Surrogate-model predictions

Fd-3m YPt2(100) on Fm-3m Co2MnSi(110) | estimated r²SCAN+rVV10 | work of separation per unit area: 3.2 J/m2
hexagonal close-packed Lu(10-10)/tetragonal MoSi2(101) | estimated r²SCAN+rVV10 | work of separation per unit area: 3.5 J/m2
tetragonal HfH2(101)/tetragonal CuAl2(211) | estimated r²SCAN+rVV10 | work of separation per unit area: 2.2 J/m2
rhombohedral Ni3Se2(10-11)/orthorhombic CoB(110) | estimated r²SCAN+rVV10 | work of separation per unit area: 2.2 J/m2
cubic ThN(100)/orthorhombic BaBr2(100) | estimated r²SCAN+rVV10 (remark: this method failed a lab check: work of separation) | work of separation per unit area: 0.6 J/m2
bct In(001)/orthorhombic FeP2(010) | estimated r²SCAN+rVV10 (remark: this method failed a lab check: work of separation) | work of separation per unit area: 1.5 J/m2
P6/mmm TiB2(10-11) on I41/amd BaCu2O2(101) | estimated r²SCAN+rVV10 (remark: this method failed a lab check: work of separation) | work of separation per unit area: 1.3 J/m2
Ag(001) on Ti-ended TiB2(0001) (aluminium diboride structure) | estimated r²SCAN+rVV10 (remark: this method has passed no lab check, and failed one on pairs that react) | interface separation energy: 3.3 J/m2
orthorhombic CrB(111)/face-centered cubic Pb(100) | estimated r²SCAN+rVV10 | work of separation per unit area: 1.7 J/m2
orthorhombic PbBr2(100)/orthorhombic SrSi6N8(100) | estimated r²SCAN+rVV10 | work of separation per unit area: 1.3 J/m2
I4/mmm In(110) on Cmcm BaPd(010) | estimated r²SCAN+rVV10 | work of separation per unit area: 1.3 J/m2
cubic Mg3NF3(100)/half-Heusler TaRuSb(110) | estimated r²SCAN+rVV10 | work of separation per unit area: 1.1 J/m2
Fm-3m TbTe(100) on Cmcm HfGe2(010) | estimated r²SCAN+rVV10 | work of separation per unit area: 1.4 J/m2
cubic PtSn2(111)/tetragonal Mn2Au(001) | estimated r²SCAN+rVV10 | work of separation per unit area: 2.1 J/m2
hexagonal ScB2(0001)/cubic Cu3Au(100) | estimated r²SCAN+rVV10 | work of separation per unit area: 4.6 J/m2
cubic Ca(111)/cubic YPt3(110) | estimated r²SCAN+rVV10 | work of separation per unit area: 3.7 J/m2
cubic LaSe(100)/cubic AlAs(100) | estimated r²SCAN+rVV10 (remark: this method failed a lab check: work of separation) | work of separation per unit area: 1.2 J/m2
cubic TiIr3(111)/cubic HfO2(111) | estimated r²SCAN+rVV10 (remark: this method failed a lab check: work of separation) | work of separation per unit area: 1.5 J/m2
orthorhombic CrB(111)/cubic ScPt3(100) | estimated r²SCAN+rVV10 | work of separation per unit area: 4.1 J/m2
Cmcm AgCuS(001) on C2/c BiO2(111) | estimated r²SCAN+rVV10 | work of separation per unit area: 1.5 J/m2
F-43m ScNiSb(110) on I-42d CuAlTe2(110) | estimated r²SCAN+rVV10 | work of separation per unit area: 1.7 J/m2
rhombohedral MgTiO3(0001)/orthorhombic Al4CO4(110) | estimated r²SCAN+rVV10 | work of separation per unit area: 1.6 J/m2
I4/mcm V5Si3(100) on I4/mmm Ba2SnO4(001) | estimated r²SCAN+rVV10 (remark: this method failed a lab check: work of separation) | work of separation per unit area: 1.5 J/m2
Im-3m Na(100) on Pm-3m RuAl(100) | estimated r²SCAN+rVV10 | work of separation per unit area: 1.8 J/m2